Predictions of a model fitted to DFT for real and hypothetical materials (not first-principles results)

With ML-r2SCAN+rVV10, we obtain for bilayer Ta2AgTe4 (remark: this method failed a lab check) a work of separation of 0.42 J/m².

With ML-r2SCAN+rVV10 with HSE06 band edges, we obtain for P4/mmm MnPt(001) on R-3m RbLaO2(0001) (remark: this method failed a lab check) an electron barrier of 4.2 eV.

Calculations on Ba2 H18 Mg7 (space group P-1) with ML-DFT-r2SCAN yield a shear modulus of 27 GPa.

With ML-DFT-r2SCAN, we obtain for sodium metathioborate (NaBS2) (space group R-3c) (remark: without LO-TO splitting) a highest zone-center phonon of 942 cm⁻¹.